Neural-network predictions for known or invented materials (not simulated directly):

Q: What does ML-r2SCAN+U, with HSE06's ε∞ give for BiNiO3 (space group P-1)?
A: The static permittivity is 22.9.

Task: estimate the ML-r²SCAN result for AuPdSi2 (space group Pmn2_1, no. 31).
Answer: bulk modulus 138 GPa

Task: estimate the ML-r²SCAN result for RbPtCuIn5 (space group Imm2).
Answer: bulk modulus 49.4 GPa

Q: What does ML-r2SCAN+rVV10 give for Al4GeSnTe2 (space group I-42m, no. 121) (remark: without LO-TO splitting)?
A: The top optical phonon is 381 cm-1.

Q: What does ML-r2SCAN+rVV10 give for the (100) surface of La3CTe (space group Pm-3m)?
A: The surface energy is 0.63 J/m2.

Task: estimate the ML-r²SCAN result for amorphous Si0.91Hf0.09O1.333N0.444 (remark: a learned potential made the glass).
Answer: static dielectric constant 5.72

Q: What does ML-HSE06 + SOC give for the In0.9375Ga0.0625As/In0.6875Al0.3125As0.875Sb0.125 heterojunction grown on InAs(001) (remark: this method failed a lab check)?
A: The electron barrier from the first layer into the second is 0.39 eV.

Task: estimate the ML-r2SCAN+rVV10 result for SrNd2Se4 (space group I-42d).
Answer: hole mass 0.86 m_e

Q: What does ML-r²SCAN give for CoCu4Pd3 (space group Im-3m, no. 229)?
A: The energy of formation is -0.02 eV/atom.

Q: What does ML-r2SCAN+rVV10 give for C8H14P4OSe (space group P-1, no. 2)?
A: The bulk modulus is 10.4 GPa.

Task: estimate the ML model of the study of a defect (r2SCAN, against HSE06's band edges) result for interstitial H in orthorhombic scandium molybdate (remark: further charges may be stable).
Answer: defect's formation energy in mid-gap, under the growth that favours it 0.04 eV

Task: estimate the ML-r²SCAN result for MgNiY3 (space group P2_1/m, no. 11).
Answer: shear modulus 19.0 GPa

Task: estimate the ML-HSE06 result for PrSbO4 (space group I41/amd).
Answer: electronic permittivity 3.35

Q: What does ML-r2SCAN+rVV10 give for GeSe4Sn3 (space group Pmn2_1, no. 31)?
A: The energy of formation is -0.35 eV/atom.

Task: estimate the ML-r2SCAN+rVV10 result for the (11-20) surface of Ba3Al2B4Se4O8 (space group R3c).
Answer: ionization energy 4.61 eV

Q: What does ML-r2SCAN+U give for Ba3FeO14Si5 (space group C2, no. 5)?
A: The hole mass is 35 m_e.